Estimates for ideal, clean interfaces

estimated r²SCAN+rVV10 run on Zr3O (0001) on top of NbIr3 (111) finished: work of separation (WoS) = 5.34 J/m²